Estimates only: a machine-learned model predicted what each named method would give, and no value below is a calculation or measurement. Some random noise has been added.

Our ML-HSE06 estimate of the binding energy Eb (neutral pair from neutral constituents, > 0 is attractive) for a Co-for-Cd substitution next to an O-for-Te substitution in CdTe is about -0.1 eV.
Question: For the Cuᵢ–La_Sr center in antiferrodistortive STO, what is the complex binding energy (energy cost of separating the pair) for neutral pair from neutral constituents in ML-HSE06? Answer: 0.52 eV.
For the S_i defect located at the Si (110)/Be boundary (remark: an idealized interface), the best-site segregation energy at the ML-r2SCAN level of theory is -1.3 eV.
System: the vacancy-bismuth pair (VO–BiO) in wurtzite beryllium oxide; functional: ML-HSE06; binding energy (positive if they attract) (between neutral defects): 3.6 eV.
The ML-r2SCAN result for the relaxed interfacial work of separation of TiN (001) deposited over 10.3 atoms of S per square nanometre on Si<sub>2</sub>N<sub>2</sub>O (110) (remark: not checked against measurements) is 0.5 J/m2.
[ML-r2SCAN] The segregation energy for Al (fcc) on Si (110) with an extra Pt atom between lattice sites at the interface (remark: an idealized interface) is -3.35 eV.
We report the ML-r²SCAN+rVV10 relaxed work of separation for the Rh (001)/CaF<sub>2</sub> (111) interface with 5.9 Cr atoms per square nanometre (remark: this method failed a lab check: a work of adhesion's change between two substrates) as about 1.1 J/m2.
Density functional theory with ML-r2SCAN puts the interface segregation energy for Na at an interstitial site at the plane of contact between Zn and Si (110) (remark: an idealized interface) at -1.1 eV.
According to ML-r2SCAN, the solute segregation energy (energy with the dopant at its preferred interface site less that with it in the semiconductor) for an extra Co atom between lattice sites placed at the ScIr-on-Si (110) interface (remark: an idealized interface) equals about -1.55 eV.
Evaluating the segregation energy per dopant atom for substitutional Sb at the interface that SiGe (001) forms with Er<sub>5</sub>Si<sub>3</sub> (remark: an idealized interface) with ML-r2SCAN gives -2.3 eV.
